Output of a DFT surrogate for known or invented materials (not calculations).

Calculations on orthorhombic TmNiAs (Pnma) with ML-r2SCAN (remark: 4f levels left out) yield a predicted E_gap of 0.00 eV.

With ML-r2SCAN+U, we obtain for orthorhombic Be4Zn2O15 (C222) a predicted E_gap of 2.20 eV.

Calculations on a ZrRu(110)/Sr3GaN3(0001) stack with ML-r2SCAN+rVV10 with HSE06 band edges (remark: this method failed a lab check) yield a Φ_Bn of -0.53 eV.

Calculations on hexagonal Ba2Ag3In6 (P-62m) with ML-r2SCAN yield an E_form of -0.35 eV atom⁻¹.

With ML-r2SCAN+rVV10, we obtain for Fm-3m Ir(110) on Cmcm LaRh(010) (remark: this method failed a lab check) a W_sep of 3.85 J/m².

With ML-r2SCAN with hybrid band edges, we obtain for a 4H-SiC channel with a Ga0.5Si0.5O1.07N0.46 dielectric (remark: a learned potential made the glass; this method failed a lab check) a conduction-band offset ΔE_c (Ga0.5Si0.5O1.07N0.46 minus 4H-SiC) of 0.42 eV.

With ML-r2SCAN, we obtain for the Ca impurity in Ru at T = 450 K a Gibbs energy of GB segregation of -1.19 eV.

Calculations on a film of Na2O(110) on CuGaS2(101) with ML-r2SCAN+rVV10 with HSE06 band edges yield a VBO (Na2O relative to CuGaS2) of -1.35 eV.